These calculated values have been blurred a little, so none is exact.

[approximate r2SCAN+rVV10 with HSE06 band edges] The hole barrier from the lower sheet into the upper for a vertical CaFI/BiOCl heterostructure of monolayers (remark: this method failed a lab check: barrier for holes) is -1.22 eV.
Note that the approximate r2SCAN+rVV10 with HSE06 band edges hole barrier from the lower sheet into the upper for LaOBr on In2Se3-oct (remark: this method failed a lab check: barrier for holes) is about 0.4 eV.
Our approximate r2SCAN+rVV10 with HSE06 band edges estimate of the hole barrier from the lower sheet into the upper for LaOCl on SnSe2 (remark: this method failed a lab check: barrier for holes) is 1.56 eV.
The table lists the approximate r2SCAN+rVV10 with HSE06 band edges hole barrier from the lower sheet into the upper for a vertical PbBi₂Te₄/HfS₂ heterostructure of monolayers (remark: this method failed a lab check: barrier for holes) as -1.25 eV.
Density functional theory with approximate r2SCAN+rVV10 with HSE06 band edges puts the hole barrier from the lower sheet into the upper for ZrSeS on Mo0.5W0.5Se2 (remark: this method failed a lab check: barrier for holes) at 0.90 eV.
Note that the approximate r2SCAN+rVV10 with HSE06 band edges hole barrier from the lower sheet into the upper for a vertical BiBrTe/MoSi₂N₄ heterostructure of monolayers (remark: this method failed a lab check: barrier for holes) is about -0.02 eV.
For ZnPS3 on WSe2 (remark: this method failed a lab check: barrier for holes), we find the approximate r2SCAN+rVV10 with HSE06 band edges hole barrier from the lower sheet into the upper to be 1.5 eV.
When In2Se3-tet on ZrS3 (remark: this method failed a lab check: barrier for holes) is treated with approximate r2SCAN+rVV10 with HSE06 band edges, the hole barrier from the lower sheet into the upper is about -1.46 eV.
